ML estimates for possibly hypothetical materials (not calculations).

Task: estimate the ML-r²SCAN result for AlAs2LiSe2Sr3 (Pnma, no. 62).
Answer: modulus of elasticity in shear 31 GPa

Task: estimate the ML-HSE06 result for I at the O position in N2O6Pd (P21/c, no. 14) (remark: further charges may be stable).
Answer: acceptor ionization energy (0/-1) 2.3 eV

Task: estimate the ML-r²SCAN+rVV10 result for RhSnZn (P4/nmm, no. 129).
Answer: enthalpy of formation -0.3 eV/atom

Q: What does ML-r²SCAN give for Ba3LaSb3O11(O2) (Amm2)?
A: The static dielectric constant is 16.

Task: estimate the ML-r²SCAN result for a Zn3Pt gate electrode on HfSiO4 (remark: a learned potential made the glass).
Answer: rigid work of separation 0.7 J/m²

Task: estimate the ML-r²SCAN result for the (10-17) Al2SSn surface (R-3m, no. 166).
Answer: electron work function 4.4 eV

Q: What does ML-r²SCAN give for RaAu2SiS4 (I222)?
A: The r2SCAN electronic dielectric constant is 5.7.

Q: What does ML-r²SCAN+rVV10 give for GeInPSi (Cc, no. 9)?
A: The effective hole mass is 0.30 m_e.